Learned estimates of DFT results for materials that may not exist (not first-principles results).

Q: What does ML-PBEsol with spin–orbit coupling give for Ni6YSi6 (P-4b2, no. 117)?
A: The phonon-limited resistivity at 300 K is 29.9 μΩ cm.

Task: estimate the ML-r2SCAN+U+rVV10 result for Mn(O2)(SeO4)·7H2O (P-1, no. 2).
Answer: bulk modulus 28.4 GPa

Q: What does ML-r2SCAN give for La31Ca (110) (Pm-3m, no. 221)?
A: The adsorption energy of H2O by r2SCAN is -0.89 eV.

Q: What does ML-r2SCAN+rVV10 give for HfLa3Cs3S8 (R-3m, no. 166)?
A: The estimated band gap is 2.39 eV.